Surrogate-model predictions for known or invented materials (not first-principles results).

Au(111) on MgF2(100) (rutile structure) was studied in ML-r²SCAN+rVV10 with HSE06 band edges, where its n-SBH equals 3.25 eV.

The (001) surface of F2Cu in Pnma was studied in ML-optB88-vdW, where its γ_surf equals 0.41 J m-2.

amorphous Ge0.54As0.17Se0.29 was studied in ML-r²SCAN+rVV10 (remark: a learned potential made the glass), where its Young's modulus E equals 44.2 GPa.

Within ML-DFT-r2SCAN, MnBeAl2In2Se8 in C2/c, #15 is found to have a predicted bandgap of 1.31 eV.

The (11-24) surface plane of YSc2N in P63/mmc, #194 was studied in ML-DFT-r2SCAN, where its γ_surf equals 1.24 J m-2.

Within ML-r²SCAN+rVV10, the (001) surface of Ba4As2IBr in P2/m is found to have an ionization energy of 3.76 eV.

Within ML-r²SCAN+U, NaMgNiAtO6 in Pm, #6 is found to have a predicted bandgap of 0.53 eV.

Within ML-r²SCAN+rVV10 with HSE06 band edges, P63/mmc La(0001) on P-421m AgYTe2(001) (remark: this method failed a lab check) is found to have an n-SBH of 0.19 eV.